# Output of a DFT surrogate for known or invented materials (not simulated directly)

ML-r²SCAN run on BiIn24Al7As32 (P1) finished: high-frequency dielectric constant ε∞ (r2SCAN) = 11.9
ML-DD-RSH-CAM run on CaGeO3 (P-1), B on Ca's site (remark: further charges may be stable) finished: charge-state transition level (0/-1) referenced to the VBM = 6.16 eV
ML-r2SCAN+U run on Mn2HfTiO6 (Cc) finished: bulk modulus B0 = 170 GPa
ML-r²SCAN run on Rh3Te2/O-terminated diamond (111) stack finished: specific interface energy γi = -1.71 J/m2
ML-r2SCAN+rVV10 with HSE06 band edges run on BiN2F3 (P21/m), missing F atom (VF) (remark: further charges may be stable) finished: charge-state transition level (0/-1) referenced to the VBM = 4.79 eV
ML-r²SCAN run on MgCu3 (Pm-3m), (110) surface finished: work function Φ = 4.08 eV
ML-r²SCAN run on 30.4Al2O3–56.8SiO2–4.7Sc2O3–8.1MgO glass (mol%) (remark: a learned potential made the glass) finished: formation energy = -3.05 eV/atom
ML-r²SCAN run on 67TiO2–33PbO glass (mol%) (remark: a learned potential made the glass) finished: dielectric constant κ (static) = 29.3